Estimated by a model fitted to DFT

hexagonal cobalt(0001) grown on tetragonal tantalum phosphide (103) / ML-estimated r²SCAN+rVV10 / work of separation 3.74 J/m2
P4/mmm FeNi(001) on P63/mmc Ta2AlC(0001) / ML-estimated r²SCAN+rVV10 / work of separation 4.89 J/m2
bismuth(0001)/Sr-ended strontium molybdate(IV) (001) / ML-estimated r²SCAN+rVV10 (remark: this method has passed no lab check, and failed one on pairs that react) / work of separation 0.71 J/m2
orthorhombic SrSn(010) grown on rhombohedral ScAlCO(101̄1) / ML-estimated r²SCAN+rVV10 (remark: this method failed a lab check: work of separation) / work of separation 1.21 J/m2
cubic strontium fluoride (110) grown on monoclinic lanthanum tantalate (100) / ML-estimated r²SCAN+rVV10 / work of separation 1.65 J/m2
cubic silicon(111) grown on orthorhombic SrCaSi(100) / ML-estimated r²SCAN+rVV10 / work of separation 1.75 J/m2
F-43m GaAs(110) on Pm-3m ScF3(110) / ML-estimated r²SCAN+rVV10 / work of separation 0.85 J/m2
P6/mmm TaB2(0001) on Pbcn Mo2C(010) / ML-estimated r²SCAN+rVV10 / work of separation 5.37 J/m2